Machine-learned estimates follow: all values approximate what the named method would give, and none is a calculation or measurement. Some random noise has been added.

Here the neutral-state binding energy for a substitutional Cu atom directly beside one Ni atom in place of a host Ge atom in germanium is given by surrogate HSE06 as 0.2 eV.
Entry for an interstitial Ru atom directly beside substitutional Sb on the Ge site in SiGe (F-43m) (remark: all defects neutral): surrogate HSE06 pair binding energy = 0.30 eV.
Next is the vacancy-centred InTe3V cluster in Ge, where surrogate HSE06 puts the total binding energy (fully separated minus clustered, neutral charge states throughout) at about 7.66 eV.
Note that the surrogate HSE06 pairwise binding energy for an interstitial Pt atom adjacent to the Be-on-Ge substitution in SiGe (F-43m) (remark: all defects neutral) is 1.44 eV.
The surrogate HSE06 prediction for the defect binding energy (pair and separate parts all uncharged, positive means bound) of a single S atom replacing Si paired with substitutional Mg at nearest-neighbour distance in Si (Fd-3m) is 2.8 eV.
In surrogate HSE06, the capture energy (drop in energy on adding one neutral interstitial to the neutral cluster) associated with an interstitial Ti atom attached to the vacancy-dopant cluster Si4V in Ge is about 3.42 eV.
Based on surrogate HSE06, the defect-pair binding energy (all species neutral, positive for attraction) for SiGe with Zr substituting for Ge sitting right next to the Li_Si substitutional defect is estimated at about 2.62 eV.
Surrogate HSE06 pair binding energy (neutral charge states, negative if unbound) for H at an interstitial site in the first coordination shell of an extra Mn atom between lattice sites in Si: 1.7 eV.
For the pairwise binding energy for a complex of the W interstitial and P occupying one Ge site at nearest-neighbour separation in SiGe, ordered as zinc blende (the real alloy is random) (remark: all defects neutral), the surrogate HSE06 value is 0.3 eV.
The entry for one Cu atom in an interstitial position bound to a monovacancy with one Te substituted in its first shell in Si (remark: all defects neutral) records the surrogate HSE06 binding energy of the added interstitial as 3.61 eV.
For Sc at an interstitial site added to a single Sb4V defect in silicon (remark: all defects neutral), surrogate HSE06 gives the incremental interstitial binding energy as about 1.4 eV.
For the binding energy (drop in energy from two distant neutral defects to one neutral pair) for the nearest-neighbour pair of one Fe atom in place of a host Ge atom and a vacant Si site in SiGe, ordered as zinc blende (the real alloy is random), the surrogate HSE06 value is about 1.8 eV.
